Machine-learning estimates, not calculations

[estimated HSE06] rutile SnO2, Sc atom at an interstitial site with charge +1: migration energy = 1.04 eV
[ML-predicted HSE06] monoclinic ZrO2, N-on-O substitution with a single Mo atom replacing Zr as its nearest neighbour: charge-conserving binding energy for Mo_Zr(0) + N_O(-1) → Mo_Zr–N_O(-1) = 0.19 eV
[estimated HSE06] InGaZnO4 (P2/m), Ga_Zn substitution beside Ca at an In site, an ordered alloy: binding energy in the neutral charge state = 2.9 eV
[surrogate HSE06] SiC, O_Si–V_Si pair with charge -2, 3C: diffusion barrier = 6.41 eV
[ML-HSE06] polar orthorhombic HfO2, nitrogen atom at an interstitial site beside yttrium at a hafnium site: binding energy (positive if they attract) (Y_Hf(-1) + N_i(+2) → Y_Hf–N_i(+1)) = 0.55 eV
[estimated HSE06] corundum (Al2O3), nearest-neighbor pair of a V_O vacancy and Sn at an Al site (remark: shallow levels aren't counted): location of ε(+3/+1) above the valence band edge = 2.32 eV
[ML-HSE06] rutile TiO2, 1NN complex of one Na atom in an interstitial position with one Li atom in place of a host Ti atom: binding energy of the neutral pair = 3.55 eV
[ML-estimated r2SCAN] CdTe (F-43m), +3 state of diffusing La interstitials, zinc-blende: migration barrier = 1.08 eV
[estimated r2SCAN] ZrSiO4, Fe atom at an interstitial site carrying total charge +2, zircon-type: long-range migration barrier = 0.48 eV
[ML-HSE06] fluorite CaF2, nearest-neighbour configuration of the Na_i defect and the Ge-on-Ca substitution (remark: shallow levels aren't counted): thermodynamic charge transition level (+3/+1) from the valence band = 4.36 eV
[estimated HSE06] w-AlN, La on Al's site next to interstitial K (remark: shallow levels aren't counted): +1/-1 charge-state transition energy above the VBM = 5.35 eV
[ML-HSE06] wurtzite BeO, complex of a Na atom occupying a Be site and a vacancy on the Be site: fixed-charge binding energy for Na_Be(+1) + v_Be(+1) → Na_Be–v_Be(+2) = 1.67 eV